Estimates for ideal, clean interfaces

hexagonal Li3N(10-10)/tetragonal Ga2AsP(100) [zincblende (110)] by estimated r2SCAN+rVV10 → work of separation 1.37 J/m²
cubic CoAl(110)/hexagonal MgMoN2(0001) by estimated r2SCAN+rVV10 (remark: this method failed a lab check: work of separation) → work of separation 2.06 J/m²
tetragonal Zr3Te(100)/cubic RbF(100) by estimated r2SCAN+rVV10 (remark: this method failed a lab check: work of separation) → work of separation 0.79 J/m²
Imm2 Cu2SnTe3(010) on P-3m1 Ag2F(01-11) by estimated r2SCAN+rVV10 → work of separation 0.77 J/m²